ScCr3Te6 (P-31m) by ML-SCAN => magnetisation 0.38 T
RaSr2TeO6 (I4/mmm), at a temperature of 300 K by ML-r2SCAN meta-GGA => lattice thermal conductivity in 100 nm grains 1.4 W/(m K)